Task: estimate the ML-DFT (r2SCAN) result for CdCu2NiHgPd8 (P-4m2).
Answer: absorption of a small sphere in water (700 to 1350 nm) 4.01 μm²/μm³

Task: estimate the ML-DFT (r2SCAN) result for Yb2IrSn8 (P4/mmm).
Answer: absorption of a small sphere in water (700 to 1350 nm) 2.67 μm²/μm³

Q: What does ML-DFT (r2SCAN) give for SrPd3GeAl3 (I-42m)?
A: The absorption of a small sphere in water (700 to 1350 nm) is 4.72 μm²/μm³.

Task: estimate the ML-DFT (r2SCAN) result for YMg$_{2}$Au$_{4}$In (R-3m).
Answer: absorption of a small sphere in water (700 to 1350 nm) 3.82 μm²/μm³